These calculated values have been blurred a little, so none is exact.

Here the migration barrier (in all three dimensions) for As interstitial migration in rutile SnO2 (charge state +3) (remark: r2SCAN's barrier changed by -0.36 eV from the smaller supercell to the larger, so it may not be converged in the cell's size) is given by approximate DFT-HSE06 as 1.84 eV.
The value we adopt for the approximate DFT-HSE06 migration barrier (along [0 0 1]) of Zr interstitial migration in rutile TiO2 (charge state +4) (remark: In r2SCAN a form with the displaced host atom further from the guest, or the host further rearranged, lies up to 0.5 eV below the lowest compact form) is about 1.43 eV.
When P migration by the vacancy mechanism in BAs (F-43m, zinc-blende, on As's site, paired with a vacancy of As, charge -1, unpaired electrons: 2) (remark: In r2SCAN the search met a form with two or more host atoms on other elements' sites, 4.1 eV under the path's top) is treated with approximate DFT-r2SCAN, the migration barrier (in all three dimensions) is about 6.4 eV.
Evaluating the migration barrier (in all three dimensions) for P interstitial migration in MgO (charge state +3) with approximate DFT-HSE06 gives 1.78 eV.
Result for Hf interstitial migration in ordered zinc-blende In0.5Ga0.5As (charge state +2), approximate DFT-r2SCAN level, migration barrier (within the (0 0 1) plane): about 0.97 eV.
With approximate DFT-HSE06, the migration barrier (in all three dimensions) for Ni interstitial migration in garnet Y3Al5O12 (charge state +2, unpaired electrons: 2) is about 0.9 eV.
The entry for N migration by the interstitial mechanism in SiC (F-43m, 3C, charge +1, unpaired electrons: 2) (remark: If the spin changes on the way, to 0 unpaired electrons, the barrier in r2SCAN could be as low as 1.42 eV; If the spin changes on the way, to 0 unpaired electrons, the barrier in HSE06 could be as low as 1.19 eV) records the approximate DFT-HSE06 migration barrier (in all three dimensions) as about 2.24 eV.
As for W migration by the interstitial mechanism in AlN (P63mc, wurtzite, charge +2, unpaired electrons: 2), the migration barrier (within the (0 0 1) plane) with approximate DFT-r2SCAN comes out at about 1.6 eV.
Using approximate DFT-r2SCAN, we find that the migration barrier (along [1 1 -1]) for vacancy-mediated Y diffusion on the Sc sublattice in bixbyite Sc2O3 (charge state -3) is 2.29 eV.
Property: migration barrier (along [0 1 0]); system: C interstitial migration in β-Ga2O3 (charge state +4); approximate DFT-r2SCAN value: 1.81 eV.
For vacancy-mediated Be diffusion on the Zn sublattice in ZnO (charge state -2), we find the approximate DFT-HSE06 migration barrier (in all three dimensions) to be about 1.6 eV.
The entry for Pd interstitial migration in rhombohedral YOF (charge state 0) records the approximate DFT-HSE06 migration barrier (within the (0 0 1) plane) as 1.7 eV.
When S migration by the vacancy mechanism in SiC (P63mc, 4H, on Si's site, paired with a vacancy of Si, charge +1, unpaired electrons: 1) is treated with approximate DFT-r2SCAN, the migration barrier (within the (0 0 1) plane) is 5.86 eV.
Density functional theory with approximate DFT-r2SCAN puts the migration barrier (along [0 0 1]) for vacancy-mediated Si diffusion on the Ge sublattice in rutile GeO2 (charge state -4) at about 3.00 eV.
If you need the migration barrier (within the (0 0 1) plane) for Ga migration by the interstitial mechanism in SiC (P63mc, 4H, charge +1), approximate DFT-HSE06 gives about 1.64 eV.
The value we adopt for the approximate DFT-r2SCAN migration barrier (within the (0 0 1) plane) of F migration by the interstitial mechanism in TiO2 (I41/amd, anatase, charge +1) (remark: At the highest saddle the closed shell isn't the lowest electronic state) is 3.11 eV.
Question: For vacancy-mediated N diffusion on the Si sublattice in 3C-SiC (charge state +1, unpaired electrons: 2) (remark: In r2SCAN a form with the empty site further from the guest, or the host further rearranged, lies up to 0.4 eV below the lowest compact form; In r2SCAN the search met a form with two or more host atoms on other elements' sites, 6.0 eV under the path's top; The r2SCAN search in 128 sites also met a path whose top is at only about 4.5 eV), what is the migration barrier (in all three dimensions) in approximate DFT-HSE06? Answer: 5.5 eV.
Within approximate DFT-HSE06, the migration barrier (in all three dimensions) for Hf interstitial migration in InP (charge state +4) comes to 3.24 eV.
